A fitted model's guesses for possibly hypothetical materials

Sr2InGaO5(130) surface in Cmc21 by ML-r²SCAN → surface energy γ 1.00 J/m²
Sc16As5Se12(001) surface in P4/mcc by ML-r²SCAN+D4 → surface energy γ 0.55 J/m²